Estimates, from a fitted model

For each compound: ML-estimated transverse velocity [km/s]; ML-estimated temperature of fusion [kelvins]; ML-estimated formation enthalpy [eV/atom]; ML-estimated Debye temperature [K]
Hg0.6Zn0.4S0.5Se0.5 = 1.74, 1222, -0.51, 192
Nd0.6Tb0.4 = 1.60, 1278, -0.06, 158
Gd3MnP5 = 2.77, 1726, -1.28, 321
Br21Cs9Ho4 = 1.24, 1052, -2.19, 120
BaPt2S4 = 1.68, 1313, -0.94, 197
Co2Ir7 = 3.10, 2127, 0.01, 387
As0.14GaSb0.86 = 2.53, 996, -0.23, 278
Cu2.9Ag0.1SbSe4 = 1.98, 875, -0.22, 235
BaSe0.28Fe1.72As2 = 2.46, 1545, -0.72, 290
FeGd = 1.95, 1334, -0.05, 241
Ba0.92Ni4Sb5.1Sn6.9 (space group Im-3, cubic) = 2.40, 1072, -0.32, 264
Ga6MnSeTe18Zn9 = 1.96, 1153, -0.52, 211
Mn4S = 3.03, 1406, -0.33, 395
Zn0.74Fe0.18Mg0.08Sb1.9303Ru0.0597O4 = 1.98, 1108, -1.57, 272
V2H3C3N2 = 3.76, 1043, -0.29, 496
Li2.87SbAg0.13Se4 = 1.72, 869, -0.82, 214
Cd0.99Bi0.01O = 2.40, 1619, -1.32, 339
P2S7SmTl2 = 1.80, 1024, -0.86, 197
OTa2 = 2.81, 2598, -1.38, 373
Ta0.94P0.06 (space group Im-3m, cubic) = 2.22, 2794, -0.13, 267